# Machine-learning estimates for real and hypothetical materials (not simulated directly)

We ran ML-HSE on a (001)-oriented MgSeO₃·2H₂O surface (space group P2₁/c) (from the bulk band edges) and found that its valence band maximum below the vacuum level is 8.00 eV.